Gd on AlGaN2(10-10) / ML-r2SCAN with HSE06 band edges (remark: this method failed a lab check; 4f levels left out) / electron barrier height 1.55 eV
Sc$_3$RuC$_4$ contact to InP(001) / ML-r2SCAN with HSE06 band edges (remark: this method failed a lab check) / electron barrier height 0.11 eV
PdSn$_3$ contact to c-BN(001) / ML-r2SCAN with HSE06 band edges (remark: this method failed a lab check) / electron barrier height 3.29 eV
Pd$_5$B$_2$ contact to diamond(001) / ML-r2SCAN with HSE06 band edges (remark: this method failed a lab check) / electron barrier height 4.42 eV
Co contact to β-Ga$_2$O$_3$($\bar{2}$01) / ML-r2SCAN with HSE06 band edges (remark: this method failed a lab check) / electron barrier height 0.68 eV
α-FeSi$_2$ contact to AlP(110) / ML-r2SCAN with HSE06 band edges (remark: this method failed a lab check) / electron barrier height 0.67 eV
NiB on ZnO(000-1) / ML-r2SCAN with HSE06 band edges (remark: this method failed a lab check) / electron barrier height -0.12 eV
Ni$_3$B contact to 6H-SiC(000$\bar{1}$) / ML-r2SCAN with HSE06 band edges (remark: this method failed a lab check) / electron barrier height 1.07 eV
CrSi on AlN(0001) / ML-r2SCAN with HSE06 band edges (remark: this method failed a lab check) / electron barrier height 2.52 eV
ZrNi$_2$Si$_2$ contact to GaP(110) / ML-r2SCAN with HSE06 band edges (remark: this method failed a lab check) / electron barrier height 1.18 eV
OsB2 on Ge(110) / ML-r2SCAN with HSE06 band edges (remark: this method failed a lab check) / electron barrier height 0.52 eV
ScCo contact to diamond(001) / ML-r2SCAN with HSE06 band edges (remark: this method failed a lab check) / electron barrier height 4.06 eV
V$_2$C contact to Ga$_2$AsSb(001) / ML-r2SCAN with HSE06 band edges (remark: this method failed a lab check) / electron barrier height 0.11 eV
CoPt contact to 3C-SiC(110) / ML-r2SCAN with HSE06 band edges (remark: this method failed a lab check) / electron barrier height 0.68 eV
MgCu$_2$ contact to Ge(001) / ML-r2SCAN with HSE06 band edges (remark: this method failed a lab check) / electron barrier height 0.43 eV
ScPd contact to Si(001) / ML-r2SCAN with HSE06 band edges (remark: this method failed a lab check) / electron barrier height 0.18 eV
V$_3$Pd contact to CdZnTe$_2$(001) / ML-r2SCAN with HSE06 band edges (remark: this method failed a lab check) / electron barrier height 0.86 eV
ZrB$_{12}$ contact to InAs(110) / ML-r2SCAN with HSE06 band edges (remark: this method failed a lab check) / electron barrier height -0.61 eV
PdSb on 6H-SiC(0001) / ML-r2SCAN with HSE06 band edges (remark: this method failed a lab check) / electron barrier height 1.21 eV
ZrZn contact to c-BN(001) / ML-r2SCAN with HSE06 band edges (remark: this method failed a lab check) / electron barrier height 3.12 eV
Sc$_3$Si$_5$ contact to 3C-SiC(110) / ML-r2SCAN with HSE06 band edges (remark: this method failed a lab check) / electron barrier height 0.46 eV
ErSi contact to H-terminated diamond(110) / ML-r2SCAN with HSE06 band edges (remark: this method failed a lab check; 4f levels left out) / electron barrier height 4.27 eV
TiSb$_2$ contact to GaN(0001) / ML-r2SCAN with HSE06 band edges (remark: this method failed a lab check) / electron barrier height 0.46 eV
ScAs contact to InAlAs$_2$(110) / ML-r2SCAN with HSE06 band edges (remark: this method failed a lab check) / electron barrier height 0.66 eV